# A fitted model's guesses for possibly hypothetical materials

ML-r2SCAN+rVV10 gives cubic CdS(110) covered by LaMg3(100), fit 3 (remark: this method failed a lab check) a work of separation W_sep of 1.71 J m⁻². ML-r2SCAN+rVV10 predicts that V2O5(001) covered by NiSi(001) (remark: this method failed a lab check) has a work of separation W_sep of 1.89 J m⁻². ML-r2SCAN+rVV10 gives LaP(100) covered by La2O2S(0001) (remark: this method failed a lab check) a work of separation W_sep of 0.87 J m⁻². ML-r2SCAN+rVV10 gives I4/mmm In(001) on Im-3m Mo(100) (remark: this method failed a lab check) a work of separation W_sep of 3.16 J m⁻².